Estimated by a model fitted to DFT

compound; space group; case; theory; migration barrier [eV]
polar orthorhombic HfO₂; Pca2₁; Crᵢ migration, +2 charge state; estimated DFT (r2SCAN); 2.66
tetragonal ZrO₂; P4₂/nmc; Reᵢ migration, +3 charge state; estimated DFT (r2SCAN); 2.23